amorphous Ge₀.₃₁Te₀.₂₉Sb₀.₂₃Sn₀.₁₇ by ML-r2SCAN+rVV10 (remark: a learned potential made the glass) => mass density 5.88 g/cm3
amorphous Al₀.₆₉Hf₀.₁₆Ti₀.₁₅O₁.₆₆ by ML-r2SCAN+rVV10 (remark: a learned potential made the glass) => mass density 4.61 g/cm3
amorphous Te₀.₆₅Se₀.₁₉Si₀.₁₆ by ML-r2SCAN+rVV10 (remark: a learned potential made the glass) => mass density 4.84 g/cm3
amorphous Sc65Ti19Lu16 oxide by ML-r2SCAN+rVV10 (remark: a learned potential made the glass) => mass density 4.88 g/cm3
amorphous Hf75Nb22Si3 oxide by ML-r2SCAN+rVV10 (remark: a learned potential made the glass) => mass density 8.07 g/cm3
amorphous Zn39In24Si20Ga17 oxide by ML-r2SCAN+rVV10 (remark: a learned potential made the glass) => mass density 5.13 g/cm3
amorphous Hf55O25Ba20 oxide by ML-r2SCAN+rVV10 (remark: a learned potential made the glass) => mass density 7.68 g/cm3
amorphous Hf₀.₆Lu₀.₂₇Si₀.₁₃O₁.₈₆ by ML-r2SCAN+rVV10 (remark: a learned potential made the glass) => mass density 8.52 g/cm3
amorphous Fe₀.₆₃Si₀.₂₁B₀.₁Ni₀.₀₆ by ML-r2SCAN (remark: a learned potential made the glass) => mass density 6.84 g/cm3
amorphous Sb19S61Te20 by ML-r2SCAN+rVV10 (remark: a learned potential made the glass) => mass density 3.96 g/cm3
amorphous La₀.₄₇Zr₀.₄₁Hf₀.₁₂O₁.₇₇ by ML-r2SCAN+rVV10 (remark: a learned potential made the glass) => mass density 6.30 g/cm3
amorphous S₀.₅₂Te₀.₂₅Si₀.₁₈Sb₀.₀₅ by ML-r2SCAN+rVV10 (remark: a learned potential made the glass) => mass density 3.28 g/cm3